Estimates, from a fitted model

For each compound: ML-estimated lattice part of the thermal conductivity [W m⁻¹ K⁻¹]; ML-estimated hardness H [GPa]; ML-estimated bulk modulus [GPa]; ML-estimated highest Γ-point phonon frequency [meV]
F4̄3m TaCoTl: 5.00 5.5 150 29
HgGaAsS: 2.00 2.7 67 41
Al₆PdRu: 2.87 6.4 120 51
CeHgAu: 2.02 2.3 75 17
PbSb4Te7: 0.96 0.58 39 19
AlZnCuSe₃: 5.2 2.7 70 47
Eu₅In₂O₆: 2.22 4.8 80 45
VCoGe: 13.3 6.3 170 40